compound	space group	case	functional	surface energy per unit area [J/m²]
Pd₃Pb₃In₄(1 0 3) surface	I4/m	-	ML-r²SCAN+rVV10	0.82
TbTe₂Ge₂(101̄3) surface	P3̄m1	-	ML-r²SCAN+rVV10	0.38
MgInAlSnAs₄(0 1 1) surface	P2₁2₁2	-	ML-r2SCAN meta-GGA	0.71
Ni₅Zn(0 1 0) surface	Pmmn	-	ML-r2SCAN meta-GGA	2.15
Ti₆NbN(112̄1) surface	P3̄1c	-	ML-DFT (PBEsol)	2.21
Y₅Cu₄Si₄(1 0 0) surface	I4/m	-	ML-r2SCAN meta-GGA	1.48
Mn4Co3Al	Cm	(111) surface	ML-r2SCAN meta-GGA	2.19
SrEu₂Zn(0 1 0) surface	Cmcm	-	ML-r²SCAN+rVV10	0.49
NaNiO2	C2/m	(001) surface	ML-DFT (PBEsol)	0.97
Hf₄Ta₄TcOs(1 1 0) surface	Fmmm	-	ML-r2SCAN meta-GGA	2.45
GeAsS6	C2/m	(100) surface	ML-r²SCAN+D4	0.10
MgMo₆Se₈(112̄0) surface	R3̄	-	ML-r2SCAN meta-GGA	0.40
GaAl₂N₃(0 1 0) surface	Cmc2₁	-	ML-r2SCAN meta-GGA	2.26
Sc2Ti5WN8	I4/mmm	(112) surface	ML-r2SCAN meta-GGA	1.70
AuAsTe(1 0 1̄) surface	P1̄	-	ML-r2SCAN meta-GGA	0.19
Ba₂FeO₄(0 1 0) surface	P2₁/c	-	ML-r²SCAN+U	0.64